# Values estimated by a neural network

Calculations on orthorhombic Fe2O12W3 (131) (Pbcn) with ML-DFT-r2SCAN yield an ionization potential of 7.87 eV.

Calculations on trigonal SeSiTe3 (10-12) (P-31m) with ML-DFT-r2SCAN yield an ionization potential of 5.08 eV.

Calculations on monoclinic Cu3GaO6 (001) (C2/m) with ML-r2SCAN+U+rVV10 yield an ionization potential of 7.54 eV.

Calculations on monoclinic O6Ti2Zr (10-1) (C2/m) with ML-r2SCAN+rVV10 yield an ionization potential of 7.22 eV.

With ML-DFT-r2SCAN, we obtain for the (100) surface of K2Cd2(SO4)3 (P213) an ionization potential of 6.74 eV.

Calculations on tetragonal As4Ga2GeZn (102) (I-42m) with ML-r2SCAN+rVV10 yield an ionization potential of 5.16 eV.

Calculations on the (001) surface of Ba5Zr2N6 (C2/m) with ML-DFT-r2SCAN yield an ionization potential of 1.74 eV.

With ML-DFT-r2SCAN, we obtain for monoclinic C24H22CuN4O8 (20-1) (P21) an ionization potential of 5.39 eV.

With ML-DFT-r2SCAN, we obtain for tetragonal Ba2O5PRb (112) (I4/mcm) an ionization potential of 2.62 eV.

Calculations on monoclinic Co4Cr2O16V3Y3 (001) (P21) with ML-DFT-r2SCAN yield an ionization potential of 3.67 eV.

With ML-r2SCAN+U, we obtain for the (151) surface of K2Mn3F8 (Cmmm) an ionization potential of 5.15 eV.

Calculations on rhombohedral BeGa2O4 (10-10) (R-3) with ML-DFT-r2SCAN yield an ionization potential of 6.85 eV.

Calculations on the (100) surface of CdInAlS4 (I-4) with ML-r2SCAN+rVV10 yield an ionization potential of 6.69 eV.

Calculations on rhombohedral Ge2K6O22Pd9Pt3 (0001) (R-3m) with ML-DFT-r2SCAN yield an ionization potential of 2.12 eV.

Calculations on trigonal Ba3Ga2Ge3O14Sn (10-10) (P321) with ML-DFT-r2SCAN yield an ionization potential of 5.78 eV.

With ML-r2SCAN+U+rVV10, we obtain for the (100) surface of Hf3Re2N6O28 (I-4) an ionization potential of 8.50 eV.